ML-r2SCAN with HSE06's shift predicts that amorphous In0.12Ge0.32Si0.12Te0.44 (remark: a learned potential made the glass; this method failed a lab check) has a predicted Tauc band gap of 0.48 eV.
ML-r2SCAN+rVV10 predicts that ScSn3PS7 [P42/mnm] has a G of 15.9 GPa.
ML-DFT-r2SCAN gives PtAg2Ga8 [C2/m] a plasma energy of 5.45 eV.
ML-r2SCAN+rVV10 predicts that Y8PdTe4Se3 [R-3m] has a plasma energy of 2.23 eV.
ML-r2SCAN+rVV10 gives Rb2NaYb3I8 (rubidium sodium ytterbium iodide) [C2/c] a hole effective mass m_p* of 48 m0.
ML-DFT-r2SCAN predicts that Y2PtZn [P21/m] has a predicted bandgap energy of 0.00 eV.
ML-DFT-r2SCAN gives Mn2Zn intermetallic [I-42d] a ΔE_f of -0.04 eV per atom.
ML-DFT-r2SCAN gives La6C2AsS3 [C2/m] a ΔE_f of -1.63 eV per atom.
ML-r2SCAN+rVV10 with HSE06 band edges gives MAX-phase Ti2AlN(0001) on top of tetragonal TeO2(110) (remark: this method failed a lab check) an n-type Schottky barrier height of 1.84 eV.
ML-DFT-r2SCAN predicts that Ce8Cu3Al4Se (cerium copper aluminum selenide) [R-3m] has a G of 24.9 GPa.
ML-HSEsol gives Cs12Hg11SrAs12Se36 [Cm] a predicted bandgap energy of 2.05 eV.
ML-DFT-PBEsol predicts that LiCa2C12As [P21] has a ΔE_f of -0.21 eV per atom.